Formula	Space group	Theory	Estimated band gap [eV]
AlClF4	P21/c, no. 14	ML-DD-r²SCANH with spin-orbit coupling	8.48
Bi3Sr5F	I4/mcm, no. 140	ML-HSE06	0.51
Ti6CBr12	P-1	ML-HSE06	1.60
Nb2Ta2C3S2	P-3m1, no. 164	ML-HSE06	0.00
Ga2GeS	I-42d, no. 122	an ML model of an optimally tuned hybrid with spin-orbit coupling	1.59
Ga6SeO12	P-31c, no. 163	ML-HSE06	3.17
CaGa2O7B2	R-3c, no. 167	ML-HSE06	5.86
Ba(IO3)2	Fdd2	ML-DD-r²SCANH with spin-orbit coupling	6.58
Bi4Ca5SrC2O20	Pmc21, no. 26	ML-HSE06	2.88
Au4RbCl7	Immm, no. 71	ML-HSE06	0.54
Sn4Rb3CsO6	P1, no. 1	an ML model of an optimally tuned hybrid with spin-orbit coupling	3.00
Ga8Rb4PoGe2Sb4Se3	P1, no. 1	ML-HSE06	1.06
CaSr7Po3Te5O24	C2, no. 5	ML-HSE06	2.79
BaCa2(OH)F5	P3m1	ML-HSE06	7.10
NbRbCs2Se4	P212121, no. 19	ML-HSEsol	2.81
Zr3Lu4O12	P-1, no. 2	ML-HSE06	5.91